Rough figures, taken from calculations and perturbed at random.

For SrCaSi(100) (Pnma) on top of MgTi2O5(001) (Cmcm), approximate r2SCAN+rVV10 with HSE06 band edges gives the valence band lineup (SrCaSi measured from MgTi2O5) as about 3.71 eV.
This section concerns the ZrNI/MoSi2N4 vdW heterojunction (remark: this method failed a lab check: barrier for holes), whose valence band lineup (MoSi2N4 measured from ZrNI) in approximate r2SCAN+rVV10 with HSE06 band edges is about -1.15 eV.
Approximate HSE | a N dopant on an O site complexed with a F interstitial defect in c-diindium trioxide (remark: N_O–F_i can rearrange into a lower defect; F_i can rearrange into a lower defect) | Eb (positive means attraction) for EF at the CBM | -0.4 eV
For a system consisting of interstitial F (F_i) diffusion in germanium (Ge) (1- charge state), the approximate HSE migration barrier for 3D diffusion is about 0.72 eV.
Applied to ScF3(110) (Pm-3m) on top of CdO(100) (Fm-3m), approximate r2SCAN+rVV10 with HSE06 band edges gives the conduction band lineup (ScF3 measured from CdO) as about 4.93 eV.
For reference, the approximate r2SCAN+rVV10 with HSE06 band edges conduction band lineup (Ca(OH)2 measured from PtTeS) for the Ca(OH)2/PtTeS vdW heterojunction (remark: unreliable, as it has next to no gap) is about 4.21 eV.
At the approximate r²SCAN level, the Eb (positive means attraction) for (Sn_Si–C_i) (q = -1) formed from Sn_Si (q = 0) + C_i (q = -1) for Sn on a lattice site complexed with a C interstitial defect in elemental silicon (Si) is about 0.8 eV.
When Ti-vacancy-assisted migration of Ti-site Al in hexagonal titanium (Ti) (P63/mmc, hcp) is treated with approximate r²SCAN, the upper bound on the 3D migration barrier is 1.09 eV.
The value we adopt for the approximate r²SCAN segregation energy at the most favorable site of La in W at 850 K is about -3.38 eV.
At the approximate HSE level, the migration barrier for 3D diffusion for interstitial Si (Si_i) diffusion in aluminium arsenide (AlAs) (neutral charge state) (remark: At the highest saddle the closed shell isn't the lowest electronic state; If the spin changes on the way, to 2 unpaired electrons, the barrier in r2SCAN could be as low as 0.52 eV) is 0.86 eV.
Applied to Nb-vacancy-assisted migration of Nb-site Sn in columbium (Nb), approximate r²SCAN gives the formation energy of a vacancy as about 2.63 eV.
